Values estimated by a neural network:

Zn2OSe [I-42d]; ML-hybrid DFT (HSE06); predicted bandgap 1.8 eV
MgBe3Te4 [P-43m]; ML-hybrid DFT (HSE06); predicted bandgap 2.8 eV
Li4US4 [C2/m]; ML-hybrid DFT (HSE06); predicted bandgap 2.6 eV
La2AlWN5 [P-6c2]; ML-GW (G₀W₀@r2SCAN); predicted bandgap 1.9 eV
Ca25NiS24 [Immm]; ML-GW (G₀W₀@HSE06); predicted bandgap 2.8 eV
Sr2HoVO6 [C2/m]; ML-GW (G₀W₀@r2SCAN) (remark: 4f levels left out); predicted bandgap 3.3 eV
MgB3N3S [P-1]; ML-hybrid DFT (HSE06); predicted bandgap 4.2 eV
TiMnCrMoO8 [P2/m]; ML-hybrid DFT (HSE06); predicted bandgap 1.7 eV
Tl2SnPaCl8 [C2221]; ML-hybrid DFT (HSE06); predicted bandgap 3.1 eV
Cu2YTe2 [P63/mmc]; ML-hybrid DFT (HSE06); predicted bandgap 0.0 eV
Sr3CaNb2O9 [P-3m1]; ML-hybrid DFT (HSE06); predicted bandgap 4.3 eV
Ag7SbS6 [Pc]; ML-hybrid DFT (HSE06); predicted bandgap 1.3 eV